Estimated by a model fitted to DFT

ML-estimated HSE06 predicts that a complex of the Lu_Hf substitutional defect and C on the Hf sublattice at nearest-neighbour separation in monoclinic HfO2 (space group P21/c) has a binding energy, neutral complex from neutral partners of 1.08 eV.